ML estimates for materials that may not exist (not first-principles results).

Calculations on InxGa1−xP (x = 0.4375)/In0.3125Ga0.6875As0.1875P0.8125, strained to GaAs (001) with ML-HSE06 + SOC (remark: this method failed a lab check) yield a valence band offset ΔE_v (positive if lower in the second layer) of -0.13 eV.
Calculations on InAs/InxAl1−xSb (x = 0.1875), strained to In0.1875Al0.8125Sb (001) with ML-HSE06 + SOC (remark: this method failed a lab check) yield a valence band offset ΔE_v (positive if lower in the second layer) of -0.13 eV.
Calculations on In0.75Al0.25As0.8125P0.1875/In0.875Al0.125As0.4375P0.5625, strained to InP (001) with ML-HSE06 + SOC (remark: this method failed a lab check) yield a valence band offset ΔE_v (positive if lower in the second layer) of 0.11 eV.
With ML-HSE06 + SOC, we obtain for In0.4375Ga0.5625As/GaAs0.5625Sb0.4375 on InAs(001) (remark: this method failed a lab check) a valence band offset ΔE_v (positive if lower in the second layer) of -0.26 eV.
With ML-HSE06 + SOC, we obtain for GaSb/InAs0.125P0.875 on InP(110) (remark: this method failed a lab check) a valence band offset ΔE_v (positive if lower in the second layer) of 1.22 eV.
With ML-HSE06 + SOC, we obtain for InAs/InP1−xSbx (x = 0.5), strained to InAs (001) (remark: this method failed a lab check) a valence band offset ΔE_v (positive if lower in the second layer) of -0.31 eV.
Calculations on GaAs1−xSbx (x = 0.5625)/AlSb, strained to InP (001) with ML-HSE06 + SOC (remark: this method failed a lab check) yield a valence band offset ΔE_v (positive if lower in the second layer) of 0.05 eV.
With ML-HSE06 + SOC, we obtain for HgxMg1−xSe (x = 0.0625)/CdSe, strained to ZnTe (110) (remark: this method failed a lab check) a valence band offset ΔE_v (positive if lower in the second layer) of -0.60 eV.